Machine-learning estimates for possibly hypothetical materials (not simulated directly)

ordered Rb0.5Na0.5CaCl3 [R3, #146] was studied in ML-r2SCAN+SOC, where its valence-band spin-splitting coefficient α equals 0.0918 eV Å.
HgGdFrSe3 [Cmcm, #63] was studied in ML-r2SCAN+SOC, where its valence-band spin-splitting coefficient α equals 0.0000 eV Å.
Within ML-r2SCAN+SOC, KNp3Te2RhO15 [C2/c, #15] is found to have a valence-band spin-splitting coefficient α of 0.0000 eV Å.
Cs3K2Sn5Hg5S15 [Pca21] was studied in ML-r2SCAN+SOC, where its valence-band spin-splitting coefficient α equals 0.0837 eV Å.
Within ML-r2SCAN+SOC, Mg2Sr2Ra4K3Sb5O6 [P-1, #2] is found to have a valence-band spin-splitting coefficient α of 0.0000 eV Å.
Within ML-r2SCAN+SOC, C12H9NTe4S2 [P-1] is found to have a valence-band spin-splitting coefficient α of 0.0000 eV Å.
Sr2GeO4 [Pnma, #62] was studied in ML-r2SCAN+SOC, where its valence-band spin-splitting coefficient α equals 0.0000 eV Å.
Within ML-r2SCAN+SOC, Cu3KS2 [C2/m, #12] is found to have a valence-band spin-splitting coefficient α of 0.0000 eV Å.
Within ML-r2SCAN+SOC, Ga2BeTe3Se [P1, #1] is found to have a valence-band spin-splitting coefficient α of 0.3373 eV Å.
Within ML-r2SCAN+SOC, K3Li3Bi2 [R-3m] is found to have a valence-band spin-splitting coefficient α of 0.0000 eV Å.
Be3Mg3SbAs3 [Pmmn, #59] was studied in ML-r2SCAN+SOC, where its valence-band spin-splitting coefficient α equals 0.0000 eV Å.
Within ML-r2SCAN+SOC, MnGeO3 [Pbca, #61] is found to have a valence-band spin-splitting coefficient α of 0.0000 eV Å.
Ga8Ba5Te4Se10S [Imm2, #44] was studied in ML-r2SCAN+SOC, where its valence-band spin-splitting coefficient α equals 0.1409 eV Å.
VO2F·H2O [P1, #1] was studied in ML-r2SCAN+SOC, where its valence-band spin-splitting coefficient α equals 0.0435 eV Å.
Bi2AgTa3SrO12 [P1, #1] was studied in ML-r2SCAN+SOC, where its valence-band spin-splitting coefficient α equals 0.1267 eV Å.
W2SrTl2O8 [R-3m, #166] was studied in ML-r2SCAN+SOC, where its valence-band spin-splitting coefficient α equals 0.0000 eV Å.
Within ML-r2SCAN+SOC, AgLaSSe [Cmm2, #35] is found to have a valence-band spin-splitting coefficient α of 0.0794 eV Å.
Cr2PbBr2N2 [C2/m, #12] was studied in ML-r2SCAN+SOC, where its valence-band spin-splitting coefficient α equals 0.0000 eV Å.
Within ML-r2SCAN+SOC, Hf18H29C16N5Cl4O4 [C2/m, #12] is found to have a valence-band spin-splitting coefficient α of 0.0000 eV Å.
SnY2Se4 [Fd-3m, #227] was studied in ML-r2SCAN+SOC, where its valence-band spin-splitting coefficient α equals 0.0000 eV Å.
NbZnLuBaO6 [P-1, #2] was studied in ML-r2SCAN+SOC, where its valence-band spin-splitting coefficient α equals 0.0000 eV Å.
K2LaSbSe4 [P2/m] was studied in ML-r2SCAN+SOC, where its valence-band spin-splitting coefficient α equals 0.0000 eV Å.
Within ML-r2SCAN+SOC, Cs2LiSiBrCl4 [P-1] is found to have a valence-band spin-splitting coefficient α of 0.0000 eV Å.
Tl2K2SeI4F4 [I4/m, #87] was studied in ML-r2SCAN+SOC, where its valence-band spin-splitting coefficient α equals 0.0000 eV Å.